Estimates, from a fitted model

Columns: ML-estimated melting temperature T_m [K]; ML-estimated thermal conductivity k [W/m·K]
Ti1.1Cr1.9 = 1854 42.1
CoAu = 1388 45.1
MgAg2 = 1054 190
Na2Ge(PSe3)2 (P-3) = 722 0.96
Ba3AsBr3 = 1405 1.18
Zr2MnBr10 = 688 0.79
Mn5In3 = 1226 7.9
La26F8In9 (P4/mbm) = 1424 17.3
Ca3B6SeO14 = 1340 2.71
CuCl3 = 386 1.68
Sc2Pd2O7 (Fd-3m) = 1808 7.6
Zn4Cr = 1019 19.7
Rb2TiF6 = 849 1.65
Sr0.07La0.93B6 = 2964 90
Pr2NiGePdO8 = 1662 2.23
Rb1.15Cs0.85TeBr6 = 931 0.400
K0.24Rb0.76Cl = 945 1.98
Rh3S = 1487 9.5
KLiTcSbO7 = 1023 1.73
Ce26In9Ru8 = 1098 0.97
Cs3TbH6 = 829 1.49
YZn3P3 (P63/mmc) = 1542 4.02
KP7 = 740 3.36
SrGdHg3 = 1175 13.3